F-43m AlP(110) on Pnma BaCO3(001), fit 4
functional: ML-r2SCAN+rVV10 with HSE06 band edges
valence offset (film less substrate): 2.26 eV

ordered K$_{1.5}$Rb$_{4.5}$MgCl$_8$ (space group P6$_3$/mmc, hexagonal)
functional: ML-DFT-r2SCAN
predicted band gap: 5.20 eV

crystalline Zr$_3$NbN$_4$/a-HfO$_2$ interface, with 4.5 interfacial O atoms per nm²
functional: ML-DFT-r2SCAN
remark: a learned potential made the glass
unrelaxed work of separation: 4.97 J/m²

CuI$_4$K$_6$ (11-20) surface (space group R-3c, rhombohedral)
functional: ML-r2SCAN+rVV10
surface energy: 0.18 J/m²

Cl$_2$O$_3$SeZn$_2$ (space group P2$_1$/m, monoclinic)
functional: ML-r2SCAN+U
shear modulus: 16.6 GPa

Sb$_2$SeTl$_3$ (01-13) surface (space group P-3m1, trigonal)
functional: ML-DFT-r2SCAN
work function: 4.15 eV

AcRh2Ga4 (space group Pnma), (101) surface
functional: ML-RPBE
adsorption energy of CO by RPBE: -1.42 eV

Ti$_4$CrFeC$_4$H$_2$ (space group Pmmn, orthorhombic)
functional: ML-DFT-r2SCAN
formation energy: -0.61 eV per atom

CsGeS$_3$Tb (space group R-3m, rhombohedral)
functional: ML-r2SCAN+rVV10
hole mass: 1.07 m_e

stack with a mixed oxide of indium (50%) and niobium (50%) between amorphous SiO$_2$ and amorphous HfO$_2$ at a coverage of 10.9×10¹⁴ cations/cm²
functional: ML-DFT-r2SCAN
remark: a learned potential made the glass; this method failed a lab check; the HfO2 is largely crystalline
threshold shift: -0.139 V

CeNiSb2 (space group P21/m), Ni and Ce on each other's sites, charge: 0
functional: ML-r2SCAN+rVV10
energy to exchange two nearby atoms: 3.63 eV

β-(Al$_x$Ga$_{1-x}$)$_2$O$_3$ (x = 0.375)/β-(In$_x$Ga$_{1-x}$)$_2$O$_3$ (x = 0.125) heterojunction on β-AlIn$_{0.25}$Ga$_{0.75}$O$_3$(−201)
functional: an ML model of a dielectric-dependent hybrid with spin–orbit coupling
remark: this method failed a lab check
electron barrier from the first layer into the second: -0.63 eV

largely disordered MgW/a-Al$_2$O$_3$ interface, with 4.5 interfacial O atoms per nm²
functional: ML-DFT-r2SCAN
remark: a learned potential made the glass; this method failed a lab check
effective work function: 3.43 eV

Al$_x$Ga$_{1-x}$P (x = 0.0625)/In$_{0.125}$Al$_{0.3125}$Ga$_{0.5625}$As heterojunction on GaAs(110)
functional: ML-HSE06 with spin–orbit coupling
remark: this method failed a lab check
electron barrier from the first layer into the second: 0.09 eV

C5H3ICuNTe (space group P21/c), (111) surface, from the bulk band edges
functional: ML-DFT-HSE06
ionization potential: 5.10 eV

amorphous Au76B24 oxide
functional: ML-r2SCAN+rVV10
remark: a learned potential made the glass
density: 7.55 g/cm³

amorphous (Ta$_2$O$_5$)$_{0.39}$(Al$_2$O$_3$)$_{0.305}$(SrO)$_{0.305}$
functional: an ML model of a learned potential
density: 5.66 g/cm³

Ce$_4$Si$_3$ (332) surface (space group I-43d, cubic)
functional: ML-DFT-r2SCAN
surface energy: 1.10 J/m²

CuF$_6$InNa (space group C2/c, monoclinic)
functional: ML-DFT-r2SCAN
predicted band gap: 1.36 eV

Ac4Al2S (space group R-3m), (01-15) surface
functional: ML-DFT-r2SCAN
work function: 2.86 eV

CdMn$_2$Ti$_3$ (space group P4/mmm, tetragonal)
functional: ML-DFT-r2SCAN
shear modulus: 53 GPa

CaSr3S4 (space group P4/mmm), (111) surface
functional: ML-r2SCAN+rVV10
surface energy: 0.70 J/m²

ordered CuIn$_{0.5}$Al$_{0.5}$S$_2$ (space group I-4, tetragonal), As substitutional on In
functional: ML-r2SCAN with HSE06 band edges
remark: further charges may be stable
transition level above valence band (0/-1): 1.82 eV

Sr2NiRh (space group Amm2)
functional: ML-DFT-r2SCAN
bulk modulus: 41.7 GPa

MoPPt (10-10) surface (space group P-62m, hexagonal)
functional: ML-DFT-r2SCAN
work function: 4.64 eV

SrSn0.5Ti0.5O3/Sr0.5Pb0.5ZrO3 on BaHf0.25Ge0.75O3(001)
functional: an ML model of a dielectric-dependent hybrid with spin–orbit coupling
remark: this method failed a lab check
electron barrier from the first layer into the second: 0.18 eV

amorphous Bi42Al30Zr23Sn5 oxide
functional: ML-r2SCAN+rVV10
remark: a learned potential made the glass
formation energy: -2.48 eV/atom

niobium diselenide/ML hafnium disulfide
functional: ML-r2SCAN+rVV10 with HSE06 band edges
remark: this method failed a lab check
electron barrier: 0.83 eV

O$_3$Te (010) surface (space group Fddd, orthorhombic), from the bulk band edges
functional: ML-DFT-r2SCAN
ionization potential: 10.14 eV

Fe$_2$IrPaSb$_3$ (space group R-3m, rhombohedral)
functional: ML-DFT-r2SCAN
remark: without LO-TO splitting
highest zone-center phonon frequency: 239 cm⁻¹

Na$_3$Sr$_3$Zn (space group Imm2, orthorhombic)
functional: ML-PBEsol with spin–orbit coupling
resistivity at 300 K: 25.7 μΩ cm

O$_8$S$_4$Se$_3$TeZr$_8$ (space group P4mm, tetragonal), Cl substitutional on O
functional: ML-DFT-HSE06
remark: further charges may be stable
transition level above valence band (+1/0): 1.29 eV